ML-r2SCAN with HSE06 band edges gives a Ba self-interstitial in RaBa3O4 in Cmmm (in the growth limit that most favours this defect) (remark: further charges may be stable) a formation energy for E_F in the middle of the band gap of 1.73 eV.
ML-hybrid DFT (HSE06) predicts that the N vacancy in W4Sc16Lu7YN32 in P-1 (remark: further charges may be stable) has a (−1/0) level relative to the valence band maximum of 1.88 eV.
ML-r2SCAN+U gives Mn17H7F29(021) surface in P-1 a surface formation energy of 0.45 J m⁻².
ML-DFT (r2SCAN) predicts that PdAgCr3Ba3O10 in R3 has an E_f of -2.22 eV per atom.
ML-r2SCAN+rVV10 gives non-crystalline Ga28Ge21Sb22Te29 (remark: a learned potential made the glass) a ΔE_f of -0.05 eV per atom.
ML-DFT (r2SCAN) predicts that MnAgGe in P63/mmc has a K_0 of 87 GPa.
ML-r2SCAN+rVV10 gives Fm-3m HfO2(111) on P-3m1 ZrSe2(0001), fit 2 (remark: this method failed a lab check) an interface separation energy of 0.38 J m⁻².
ML-DFT (r2SCAN) predicts that a crystalline Hf3TaC4 gate electrode on a-ZrO2, with 4.5 O/nm² at the interface (remark: a learned potential made the glass; this method failed a lab check) has a Φ_m,eff of 3.50 eV.